Properties predicted by machine learning for materials that may not exist (not first-principles results).

Formula  Space group  Functional  Remark  Result
orthorhombic La2W2O7  Amm2  ML-r2SCAN+U  -  ΔHf -2.89 eV atom⁻¹
amorphous Hf74Si17Al9 oxide  -  ML-r2SCAN+rVV10  a learned potential made the glass  mass density ρm 7.79 g/cm^3